{"compound": "monoclinic HfO2(111)/cubic Xe(100) heterojunction", "method": "ML-r2SCAN+rVV10 with HSE06 band edges", "VBO (HfO2 − Xe) [eV]": 0.25}